Machine-learning estimates, not calculations

We ran surrogate r2SCAN+rVV10 on P4/mmm MnPd(001) on P4/nmm ZrSiSe(001) and found that its work of separation is 1.39 J/m².
When R-3m KYS2(10-14) on P-43m Cu3TaSe4(110) is calculated with surrogate r2SCAN+rVV10, the work of separation is 0.68 J/m².
When P6/mmm FeSn(0001) on Fm-3m Rh(111) is calculated with surrogate r2SCAN+rVV10, the work of separation is 4.97 J/m².
When B32 LiGa(111) on top of anti-ThCr2Si2-type Gd$_2$BiO$_2$(101) is calculated with surrogate r2SCAN+rVV10, the work of separation is 1.06 J/m².
When Pnma NiGe(101) on P43212 SiO2(100) is calculated with surrogate r2SCAN+rVV10 (remark: this method failed a lab check: work of separation), the work of separation is 2.2 J/m².
When 4H SiC(10-10) on top of rhombohedral RbErO$_2$(0001) is calculated with surrogate r2SCAN+rVV10, the work of separation is 0.49 J/m².
We ran surrogate r2SCAN+rVV10 on F-43m AlSb(110) on F-43m CuI(110) and found that its work of separation is 0.88 J/m².
When S-terminated Ti$_2$SC(0001) with a Sc(0001) overlayer is calculated with surrogate r2SCAN+rVV10 (remark: this method has passed no lab check, and failed one on pairs that react), the work of separation is 3.79 J/m².
We ran surrogate r2SCAN+rVV10 on I4/mcm Hf2Si(001) on Fm-3m RbCl(100) (remark: this method failed a lab check: work of separation) and found that its work of separation is 0.49 J/m².
When orthorhombic HfSi(210) on top of orthorhombic NiSi(011) is calculated with surrogate r2SCAN+rVV10, the work of separation is 2.91 J/m².
We ran surrogate r2SCAN+rVV10 on Fd-3m LuIr2(100) on Fm-3m LiCl(100) (remark: this method failed a lab check: work of separation) and found that its work of separation is 0.61 J/m².
When P63/mmc Re(10-10) on Pnma Ni2Si(101) is calculated with surrogate r2SCAN+rVV10, the work of separation is 4.82 J/m².
When orthorhombic Ru$_5$Si$_3$(010) on top of hexagonal Hf(10-10) is calculated with surrogate r2SCAN+rVV10, the work of separation is 4.89 J/m².
We ran surrogate r2SCAN+rVV10 on rhombohedral Ni$_3$Se$_2$(10-11) on top of cubic CoGa(110) and found that its work of separation is 1.86 J/m².
We ran surrogate r2SCAN+rVV10 on tetragonal AlGaAs$_2$(100) [zincblende (110)] on top of cubic GaP(100) and found that its work of separation is 1.12 J/m².
When half-Heusler YNiSb(110) on top of cubic ZnTe(110) is calculated with surrogate r2SCAN+rVV10, the work of separation is 1.61 J/m².
When trigonal Ac$_2$O$_3$(0001) on top of cubic BaSnO$_3$(100) is calculated with surrogate r2SCAN+rVV10, the work of separation is 1.8 J/m².
When Pnnm CrB4(001) on P63/mmc MoTe2(0001) is calculated with surrogate r2SCAN+rVV10 (remark: this method failed a lab check: work of separation), the work of separation is 0.91 J/m².
We ran surrogate r2SCAN+rVV10 on CsCl-type ErMg(100) on top of orthorhombic YCrO$_3$(001) (remark: this method failed a lab check: work of separation) and found that its work of separation is 3.27 J/m².
When cubic ScSe(100) on top of anti-ThCr2Si2-type Gd$_2$BiO$_2$(001) is calculated with surrogate r2SCAN+rVV10, the work of separation is 1.71 J/m².
When hexagonal SrIn$_2$P$_2$(0001) on top of cubic ThO$_2$(111) is calculated with surrogate r2SCAN+rVV10, the work of separation is 0.77 J/m².
We ran surrogate r2SCAN+rVV10 on hexagonal Be(0001) on top of hexagonal MoSe$_2$(0001) (remark: this method failed a lab check: work of separation) and found that its work of separation is 0.38 J/m².
We ran surrogate r2SCAN+rVV10 on orthorhombic Zn$_2$SnO$_4$(001) [spinel (100)] on top of cubic CdS(110) and found that its work of separation is 1.17 J/m².
When body-centered cubic Na(110) on top of cubic YZn(110) is calculated with surrogate r2SCAN+rVV10, the work of separation is 0.94 J/m².